At the ML-r²SCAN level, largely disordered Zn3Zr on amorphous HfO2 with 7 O/nm² between them (remark: a learned potential made the glass) shows a work of separation with slabs frozen at the interface geometry of 3.88 J m-2. According to ML-PBEsol+SOC, La3Ta2Te6 [I4/mmm] has a resistivity ρ at 300 K of 85 μΩ cm.